According to ML-DFT (r2SCAN), SrTm2ZnO5 in Pnma (remark: without LO-TO splitting) has an ω_max(Γ) of 630 cm^-1.
At the ML-DFT (r2SCAN) level, RbHg3Cd3GeAs3S12 in R3 shows a formation energy from the elements of -0.47 eV atom⁻¹.
At the ML-DFT (r2SCAN) level, Y4CoC2N6 in P6/mmm shows an average linear thermal expansion coefficient at 300 K of 8.4 ×10⁻⁶ K⁻¹.
According to ML-HSE06 with spin–orbit coupling, the Ga0.6875Al0.3125Sb/In0.5Al0.5As0.5625Sb0.4375 interface, strained to Al0.5Ga0.5Sb (001) (remark: this method failed a lab check) has a valence band offset (Al0.3125Ga0.6875Sb relative to In0.5Al0.5As0.5625Sb0.4375) of 0.36 eV.
At the ML-DFT (r2SCAN) level, Lu3Al2In3P2O17 in Pnma shows a bulk modulus B0 of 173 GPa.
According to ML-r²SCAN+U, Ac4CsMo2O12 in P-1 has a valence-band hole effective mass of 12.0 m0.
At the ML-r²SCAN+rVV10 level, YScMn2SnAu in P4/nmm shows a predicted E_gap of 0.00 eV.
At the ML-hybrid DFT (HSE06) level, NaZnPSe4 in I-4 shows a predicted E_gap of 2.94 eV.
According to ML-r²SCAN, quasi-harmonic to first order, Sc6IrGe2 in P-62m has a r²SCAN orientation-averaged coefficient of linear thermal expansion at 300 K of 11.4 ×10⁻⁶ K⁻¹.
According to ML-r²SCAN, quasi-harmonic to first order, Sc4Si3 in I-43d has a r²SCAN orientation-averaged coefficient of linear thermal expansion at 300 K of 10.5 ×10⁻⁶ K⁻¹.
At the ML-r²SCAN with hybrid band edges level, amorphous Sr0.8Ti0.2Te1.03N0.11 on GaN (remark: a learned potential made the glass; this method failed a lab check) shows an electron barrier height of 1.21 eV.
According to ML-r²SCAN+rVV10, 1L-MoSe2 in contact with ZrSiTe has an unrelaxed interfacial cleavage energy of 0.29 J/m2.
At the ML-DFT (r2SCAN) level, the (121) surface of MgV2O3 in Immm shows a γ_surf of 1.43 J/m2.
According to ML-r²SCAN with hybrid band edges, the a-Ti0.8Si0.2O2–4H-SiC interface (remark: a learned potential made the glass; this method failed a lab check) has an electron barrier height of -0.03 eV.
According to ML-r²SCAN with HSE06's shift, amorphous Sb0.5Se0.31Te0.15Bi0.04 (remark: a learned potential made the glass; this method failed a lab check) has a predicted Tauc gap of 0.62 eV.
At the ML model of a dielectric-dependent hybrid with spin–orbit coupling level, β-Al1.25In0.25Ga0.5O3/β-Al1.5In0.25Ga0.25O3 on β-Al1.5In0.25Ga0.25O3(001) (remark: this method failed a lab check) shows a conduction band offset (β-Al1.5In0.25Ga0.25O3 relative to β-Al1.25In0.25Ga0.5O3) of 0.23 eV.